Properties predicted by machine learning (not calculations).

ML-r2SCAN run on Ruddlesden–Popper Li₂SrNb₂O₇ (I4/mmm), neutral vacancy on the O sublattice, under oxygen-rich conditions finished: E_f = 4.56 eV
ML-r2SCAN run on VAl3C3 (P63/mmc), neutral V vacancy, V-rich finished: E_f = 4.23 eV